Values estimated by a neural network for real and hypothetical materials

When the TiC/AlN(0001̄) interface is calculated with ML-r²SCAN with HSE06 band edges (remark: this method failed a lab check), the p-type barrier height is 4.3 eV.
We ran ML-r²SCAN with HSE06 band edges on the Li/GaN(0001̄) interface (remark: this method failed a lab check) and found that its p-type barrier height is 2.5 eV.
When the AgZn/SiGe(001) interface is calculated with ML-r²SCAN with HSE06 band edges (remark: this method failed a lab check), the p-type barrier height is 0.2 eV.
When Zr2Cu on AlGaN2(000-1) is calculated with ML-r²SCAN with HSE06 band edges (remark: this method failed a lab check), the p-type barrier height is 3.0 eV.
When the RuGa/AlAs(110) interface is calculated with ML-r²SCAN with HSE06 band edges (remark: this method failed a lab check), the p-type barrier height is 1.1 eV.
When the CuS/Si(111) interface is calculated with ML-r²SCAN with HSE06 band edges (remark: this method failed a lab check), the p-type barrier height is 0.7 eV.
We ran ML-r²SCAN with HSE06 band edges on the RhTe₂/4H-SiC(0001̄) interface (remark: this method failed a lab check) and found that its p-type barrier height is 1.6 eV.
We ran ML-r²SCAN with HSE06 band edges on the Fe₃Pt/F-terminated diamond(110) interface (remark: this method failed a lab check) and found that its p-type barrier height is 4.3 eV.
We ran ML-r²SCAN with HSE06 band edges on the YRh/AlN(0001) interface (remark: this method failed a lab check) and found that its p-type barrier height is 3.1 eV.
When the TaV₂/CdSe(101̄0) interface is calculated with ML-r²SCAN with HSE06 band edges (remark: this method failed a lab check), the p-type barrier height is 1.6 eV.
When the NbIr/AlAs(001) interface is calculated with ML-r²SCAN with HSE06 band edges (remark: this method failed a lab check), the p-type barrier height is 1.2 eV.
When the FeSn/diamond(110) interface is calculated with ML-r²SCAN with HSE06 band edges (remark: this method failed a lab check), the p-type barrier height is 1.1 eV.